Within ML-DFT (r2SCAN), a neutral Al vacancy in Be3Ag2Al (P4/mmm) (Al-rich) is found to have a formation energy E_f of 0.89 eV.
BaSc2F8 (C2) was studied in ML-DFT (r2SCAN), where its ε_∞ equals 2.41.